Machine-learning estimates, not calculations

With surrogate r2SCAN, we obtain for Ti(i) in the +2 charge state in diamond a migration enthalpy of 2.34 eV.
With ML-estimated r2SCAN, we obtain for migration of interstitial Ar in Y2O3 (Ia-3) (bixbyite, charge 0) a migration barrier of 1.43 eV.
With ML-estimated HSE06, we obtain for the interstitial Co atom, q = +2 in La2O3 (P-3m1) (hexagonal) a migration barrier of 0.95 eV.
With ML-estimated HSE06, we obtain for N interstitial, q = -1 in HfO2 (Pca21) (polar orthorhombic) a migration enthalpy of 1.01 eV.
With ML-estimated r2SCAN, we obtain for C interstitial [-2] in SnO2 (P42/mnm) (rutile) a migration barrier of 1.46 eV.
With ML-estimated r2SCAN, we obtain for Mn in interstitial configuration, q = 0 in Si2N2O (orthorhombic) a migration barrier of 0.49 eV.
Calculations on Y atom at an interstitial site in the +3 charge state in ZnS (zinc-blende) with ML-estimated r2SCAN yield a long-range migration barrier of 1.41 eV.
With ML-estimated r2SCAN, we obtain for interstitially diffusing Ag in the +2 charge state in zinc-blende InP a migration barrier of 0.6 eV.